orthorhombic C₂H₂Cl₂N₂BaTe₂ [P2₁2₁2₁]; ML-r2SCAN+rVV10; m_e* 2.28 m_e
amorphous ZrO₂ covered by HfIn; ML-DFT-r2SCAN (remark: a learned potential made the glass); work of separation with slabs frozen at the interface geometry 2.09 J m⁻²
hexagonal barium oxide [P6₃/mmc], selenium interstitial (Seᵢ); an ML model of the study of a defect (r2SCAN, against HSE06's band edges) (remark: further charges may be stable); E_form (mid-gap Fermi level, growth conditions favoring the defect) 3.96 eV
amorphous Si17Sb22Ge7Se37S17; ML-r2SCAN+D3 (remark: a learned potential made the glass); formation energy per atom -0.29 eV atom⁻¹
hexagonal stannous fluoride [P6₃/mmc]; ML-HSE06+D3; predicted electronic band gap 3.83 eV
tetragonal TbZrGe [I4/mmm]; ML-DFT-r2SCAN; plasma energy ħω_p 3.09 eV
amorphous Ge23As5Se72; ML-r2SCAN+D3 (remark: a learned potential made the glass); formation energy per atom -0.13 eV atom⁻¹
trigonal Nb₃SbFe₈ [P3m1], (101̄1) facet; ML-DFT-r2SCAN; γ_surf 2.31 J m⁻²
trigonal BaMg₅As₄ [P3̄m1], arsenic-site beryllium (Be_As); ML-DFT-HSE06 (remark: further charges may be stable); (1+/0) defect level above the top of the valence band 0.40 eV
Au(001) on TiO2-terminated SrTiO₃(001); ML-r2SCAN+rVV10 with HSE06 band edges; n-type barrier height 0.68 eV
tetragonal Mn₂HfO₆ [P4₂/mnm], (110) facet; ML-DFT-r2SCAN; E_vac − E_VBM 7.23 eV
Rb3NaIrO6 [R-3c]; ML-DFT-r2SCAN; predicted electronic band gap 0.12 eV